Wherever a method is named below, the value is a machine-learned estimate of what it would give, not a calculation or measurement. Some random noise has been added.

[estimated HSE06] The association energy (energy released on pairing, with all species neutral) for the Zr_Si substitutional defect paired with Re substituting for Si at nearest-neighbour distance in SiGe is 0.7 eV.
Estimated HSE06 pair binding energy for the nearest-neighbour pair of Cr on a host lattice site and the P-on-Ge substitution in germanium (remark: all defects neutral): 1.74 eV.
The entry for one S atom in an interstitial position added to a monovacancy with four Ge substituted in its first shell in silicon records the estimated HSE06 interstitial binding energy (relative to the existing neutral cluster and a distant neutral interstitial, positive if bound) as 4.5 eV.
Estimated HSE06 | the nearest-neighbour pair of interstitial W and the La_Si substitutional defect in SiGe, ordered as zinc blende (the real alloy is random) | binding energy (neutral pair relative to its separate neutral parts, positive if bound) | about 2.1 eV
Evaluating the neutral complex binding energy for substitutional Br as a nearest neighbour of the Co_i defect in Ge with estimated HSE06 gives 1.6 eV.
The estimated HSE06 result for the defect binding energy (pair and separate parts all uncharged, positive means bound) of the S-on-Si substitution adjacent to Li substituting for Si in SiGe is 1.9 eV.
According to estimated HSE06, the pair binding energy (neutral charge states, negative if unbound) for the nearest-neighbour pair of the In-on-Ge substitution and the Re_Si substitutional defect in SiGe, ordered as zinc blende (the real alloy is random) equals 0.1 eV.
Density functional theory with estimated HSE06 puts the defect binding energy (pair and separate parts all uncharged, positive means bound) for an interstitial Cu atom with a single Se atom replacing Si as its nearest neighbour in Si at 0.3 eV.
The entry for a complex of one vacancy and four In on adjoining lattice sites in Si (Fd-3m) with the Ag interstitial attached records the estimated HSE06 interstitial detachment energy (cost of moving the added interstitial far from the cluster, all species neutral) as 1.9 eV.
System: Ta at a site normally held by Si next to one Sc atom in an interstitial position in SiGe (F-43m); functional: estimated HSE06; pair binding energy (neutral charge states, negative if unbound): about 2.1 eV.
For the 1NN complex of Al occupying one Ge site with an extra Co atom between lattice sites in SiGe (F-43m), we find the estimated HSE06 pair binding energy (neutral charge states, negative if unbound) to be about 1.1 eV.
For the defect formed when the V_Si defect captures the Ag_i defect in SiGe (remark: all defects neutral), estimated HSE06 gives the defect-defect binding energy as about 3.6 eV.
Entry for Ge containing a monovacancy and Zn at a site normally held by Ge as nearest neighbours: estimated HSE06 binding energy (neutral pair relative to its separate neutral parts, positive if bound) = 0.85 eV.
Method: estimated HSE06; property: interstitial trapping energy; structure: interstitial Zn attached to a single Sn2V defect in silicon (remark: all defects neutral); value: about 3.66 eV.
Here the pairwise binding energy for the nearest-neighbour pair of substitutional Ta on the Ge site and Co at an interstitial site in SiGe, ordered as zinc blende (the real alloy is random) (remark: all defects neutral) is given by estimated HSE06 as 1.3 eV.
The estimated HSE06 prediction for the stepwise interstitial binding energy of Si (Fd-3m) containing an interstitial Ni atom attached to a cluster of two B substituted next to a vacancy (remark: all defects neutral) is 2.9 eV.
